Approximate values from a learned model (not first-principles results).

When C14H10At2CuN4 (P21/c) is calculated with ML-r²SCAN+rVV10 shifted to the HSE06 gap, the direct absorption edge (α = 10 μm⁻¹) is 3.32 eV. We ran ML-r²SCAN+rVV10 shifted to the HSE06 gap on CuF4H14O4Se12 (P21) and found that its direct absorption edge (α = 10 μm⁻¹) is 3.72 eV. We ran ML-r²SCAN shifted to the HSE06 gap + SOC on F4Ge (I4/mmm) and found that its direct absorption edge (α = 10 μm⁻¹) is 7.59 eV. When F6GeNi (R-3) is calculated with ML-r²SCAN shifted to the HSE06 gap, the direct absorption edge (α = 10 μm⁻¹) is 7.47 eV.